Estimates for ideal, clean interfaces

- P213 CoSi(111) on P6/mmm TiB2(0001): ML-r2SCAN+rVV10 work of interfacial separation 5.63 J/m2
- rhombohedral Pt<sub>2</sub>Te<sub>3</sub> (0001) grown on trigonal PtS<sub>2</sub> (0001): ML-r2SCAN+rVV10 (remark: this method failed a lab check: work of separation) work of interfacial separation 0.3 J/m2